Surrogate-model predictions

1. SrBiO$_{3}$ (011) on top of Ba$_{2}$BiSbO$_{6}$ (0001): surrogate r2SCAN+rVV10 work per unit area to separate the interface into two free surfaces 1.7 J/m²
2. Ca(001) on VSi-ended V3Si(001) (A15 structure): surrogate r2SCAN+rVV10 (remark: this method has passed no lab check, and failed one on pairs that react) reversible work per unit area to separate the interface into two free surfaces 2.29 J/m²